ML-DFT-r2SCAN predicts that the lanthanum hafnium selenide La2HfSe5 (#63) has a bulk modulus of 53 GPa.
ML-r²SCAN with HSE06 band edges gives substitutional Sn on the In site in strontium indium oxide SrIn2O4 (#62) (Δμ at the growth limit of lowest defect ΔH_f) (remark: further charges may be stable) a formation energy with Fermi level in mid gap of -1.17 eV.
ML-r²SCAN+rVV10 predicts that AlSiHfOx glass (Al:Si:Hf = 77:17:6) (remark: a learned potential made the glass) has a density of 3.51 g/cm³.
ML-DFT-r2SCAN predicts that the (101) surface of calcium indium selenide CaIn4Se7 (#5) has a surface energy of 0.38 J/m2.
ML-r²SCAN on a learned potential's paths predicts that O migration by the interstitial mechanism in Mg3SnO (Pm-3m) (charge: -2, path: the easiest) has a migration barrier of 0.81 eV.
ML-r²SCAN+rVV10 with HSE06 band edges gives the BaO2 (001)/cubic B (110) interface a valence offset (film less substrate) of -0.37 eV.
ML-r²SCAN+rVV10 predicts that Cs2FeO(O2)F4 (P-1) has a formation energy of -2.02 eV/atom.
ML-r²SCAN with HSE06 band edges gives H in an interstitial position in thallium indium sulfide TlIn3S5 (#11) (Δμ at the growth limit of lowest defect ΔH_f) (remark: further charges may be stable) a formation energy with Fermi level in mid gap of 0.90 eV.
ML-DFT-r2SCAN gives the titanium carbide TiC (#221) a predicted band gap of 0.00 eV.
ML-r²SCAN+U+rVV10 predicts that Fe2MoF8 (P-62m) has a hole mass of 20.3 m_e.
ML-DFT-r2SCAN predicts that the (111) surface of scandium yttrium sulfide ScYS3 (#73) has an ionization potential of 6.07 eV.
ML-r²SCAN with HSE06's shift predicts that TaScOx glass (Ta:Sc = 72:28) (remark: a learned potential made the glass; this method failed a lab check) has a predicted Tauc gap of 4.77 eV.
ML-r²SCAN+rVV10 with HSE06 band edges gives rhombohedral LaAlO3 (0001) with a PaAs2 (101) overlayer, lattice match 2 (remark: this method failed a lab check) an electron barrier of 1.19 eV.
ML-r²SCAN+rVV10 with HSE06 band edges gives Fm-3m TaN(100) on I-42d AgGaTe2(110) (remark: this method failed a lab check) an electron barrier of 0.63 eV.
ML-DFT-r2SCAN predicts that Sr5CaZr4Ga12PbO37 (#2) has a predicted band gap of 2.30 eV.
ML-r²SCAN+rVV10 gives C7H3N3O4 (#60) a predicted band gap of 2.20 eV.
ML-DFT-r2SCAN predicts that the lanthanum nickel indium sulfide La3NiInS7 (#173) has a shear modulus of 26.8 GPa.
ML-DFT-HSE06 predicts that substitutional C on the As site in strontium magnesium arsenide SrMg2As2 (#164) (remark: further charges may be stable) has a transition level above valence band (0/-1) of 0.46 eV.
ML-r²SCAN with HSE06 band edges gives substitutional Cl on the O site in barium nickel oxide BaNiO2 (#63) (remark: further charges may be stable) a transition level above valence band (+1/0) of 1.33 eV.
ML-DFT-PBEsol predicts that TmCuB9C2O4 (P21/m) has a bulk modulus of 189 GPa.
ML-r²SCAN+rVV10 predicts that a K2S (111)/CrB (010) junction (remark: this method failed a lab check) has a work of separation of 0.91 J/m².
ML-r²SCAN+rVV10 gives K4RhSbCl12 (#115) a predicted band gap of 0.73 eV.
ML-HSE06 with spin–orbit coupling gives Zn0.375Cd0.625Se/In0.8125Al0.1875P on InAs(110) (remark: this method failed a lab check) a hole barrier from the first layer into the second of -0.43 eV.
ML-r²SCAN with HSE06 band edges gives substitutional C on the As site in ZnSiAsP (#9) (Δμ at the growth limit of lowest defect ΔH_f) (remark: further charges may be stable) a formation energy with Fermi level in mid gap of 1.68 eV.
an ML model of a dielectric-dependent hybrid with spin–orbit coupling predicts that the junction between PbTiO3 and AgTaO3 on BaTiO3(001) (remark: this method failed a lab check) has a hole barrier from the first layer into the second of 0.55 eV.
ML-r²SCAN+rVV10 predicts that AlZrHfOx glass (Al:Zr:Hf = 45:39:16) (remark: a learned potential made the glass) has a formation energy of -3.50 eV/atom.
ML-r²SCAN with HSE06 band edges predicts that PdTe2 on AlN(10-10) (remark: this method failed a lab check) has an electron barrier of 2.82 eV.
ML-DFT-r2SCAN gives WTi in contact with a-Al2O3 (remark: a learned potential made the glass) a unrelaxed work of separation of 3.48 J/m².
ML-r²SCAN+rVV10 predicts that a Sr3P2O8 (0001)/CaCd2P2 (10-11) junction, lattice match 3 (remark: this method failed a lab check) has a work of separation of 0.58 J/m².
ML-HSE06 with spin–orbit coupling gives the junction between Hg0.6875Mg0.3125Se and In0.8125Al0.1875As on Hg0.4375Mg0.5625Se(110) (remark: this method failed a lab check) an electron barrier from the first layer into the second of 0.36 eV.
ML-DFT-r2SCAN gives LaSiAlOx glass (La:Si:Al = 62:22:16) (remark: a learned potential made the glass) a predicted gap with tail states of 4.27 eV.
ML-DFT-HSE06 gives AlTaGe2O8 (#119) an electronic permittivity of 3.90.